Crystal & Symmetry & Functional & Distance to the next conduction band of its spin [eV] \\
\hline
Al7Cr12InO48 & No. 24 & ML-r²SCAN+U & 0.02 \\